ML estimates for materials that may not exist (not first-principles results):

With ML-HSE06 with spin–orbit coupling, we obtain for Zn0.75Mg0.25Se/Si0.96875Ge0.03125 on Ge(110) (remark: this method failed a lab check) a band offset VBM(Zn0.75Mg0.25Se) − VBM(Si0.96875Ge0.03125) of -1.14 eV. With ML-HSE06 with spin–orbit coupling, we obtain for the MgTe0.25S0.75/AlP0.375As0.625 interface, pseudomorphic on InP(001) (remark: this method failed a lab check) a band offset VBM(MgS0.75Te0.25) − VBM(AlAs0.625P0.375) of -0.90 eV. With ML-HSE06 with spin–orbit coupling, we obtain for the InP0.25As0.75/Ge0.71875Si0.28125 interface, pseudomorphic on Si0.75Ge0.25(001) (remark: this method failed a lab check) a band offset VBM(InAs0.75P0.25) − VBM(Si0.28125Ge0.71875) of -0.05 eV. With ML-HSE06 with spin–orbit coupling, we obtain for the GaP0.6875As0.3125/In0.875Ga0.125As0.3125P0.6875 interface, pseudomorphic on InP(001) (remark: this method failed a lab check) a band offset VBM(GaAs0.3125P0.6875) − VBM(In0.875Ga0.125As0.3125P0.6875) of 0.29 eV. With ML-HSE06 with spin–orbit coupling, we obtain for the InP/GaSb0.4375As0.5625 interface, pseudomorphic on In0.625Al0.375As(001) (remark: this method failed a lab check) a band offset VBM(InP) − VBM(GaAs0.5625Sb0.4375) of -0.78 eV. With ML-HSE06 with spin–orbit coupling, we obtain for the Ga0.5Al0.5As/In0.125Al0.4375Ga0.4375P interface, pseudomorphic on GaAs(001) (remark: this method failed a lab check) a band offset VBM(Al0.5Ga0.5As) − VBM(In0.125Al0.4375Ga0.4375P) of 0.32 eV. With ML-HSE06 with spin–orbit coupling, we obtain for the Ga0.3125In0.6875P/GaP0.5625As0.4375 interface, pseudomorphic on GaAs(110) (remark: this method failed a lab check) a band offset VBM(In0.6875Ga0.3125P) − VBM(GaAs0.4375P0.5625) of -0.17 eV. Calculations on In0.1875Ga0.8125As0.1875Sb0.8125/AlAs0.125Sb0.875 on GaAs(001) with ML-HSE06 with spin–orbit coupling (remark: this method failed a lab check) yield a band offset VBM(In0.1875Ga0.8125As0.1875Sb0.8125) − VBM(AlAs0.125Sb0.875) of 0.48 eV.